Approximate values: calculated results with some random noise added.

According to approximate HSE06, the binding energy of the complex (neutral pair from neutral constituents, positive = bound) for a Sn_Ga-H_i pair in beta-Ga2O3 (C2/m) equals about 0.29 eV.
Result for In0.25Al0.75Sb/GaSb on Al0.75Ga0.25Sb(001), approximate HSE06 + SOC level, band offset CBM(GaSb) − CBM(In0.25Al0.75Sb): about -0.5 eV.
Evaluating the transition level ε(+/0) measured from the VBM for an Al_Si-Ni_i pair in Si (remark: at or just beyond a band edge in HSE06) with approximate r²SCAN gives about 0.15 eV.
The short answer is that the approximate r²SCAN E_f^vac for v_W-mediated Nb_W diffusion in W is 4.10 eV.
